Machine-learning estimates, not calculations

* wurtzite-derived Zn2PN3(100)/cubic Cu3NbS4(110) interface: surrogate r²SCAN+rVV10 W_sep 0.8 J/m2
* CrB-type TaB(010)/fcc Pd(110) interface: surrogate r²SCAN+rVV10 W_sep 5.46 J/m2
* tetragonal NbTe4(100)/cubic TaN(100) interface: surrogate r²SCAN+rVV10 W_sep 0.98 J/m2
* Pm-3m Pd3Sn(100) on Fd-3m ZnRh2O4(100): surrogate r²SCAN+rVV10 (remark: this method failed a lab check: work of separation) W_sep 1.98 J/m2
* orthorhombic Hf3AlN(001)/rhombohedral Ni3C(01-12) interface: surrogate r²SCAN+rVV10 W_sep 4.44 J/m2
* Cmcm SrSn(010) on Fm-3m Ir(100): surrogate r²SCAN+rVV10 W_sep 2.69 J/m2
* tetragonal WB(001)/fcc Co(110) interface: surrogate r²SCAN+rVV10 W_sep 4.45 J/m2
* tetragonal TaP(103)/α-W(110) interface: surrogate r²SCAN+rVV10 W_sep 4.34 J/m2